| Formula | Symmetry | Theory | Unscreened free-carrier plasma energy ħω_p [eV] |
|---|---|---|---|
| Bi3 Ca6 Ir4 Pd3 Pt5 Zr2 | P4/nmm, #129 | ML-r2SCAN meta-GGA | 3.24 |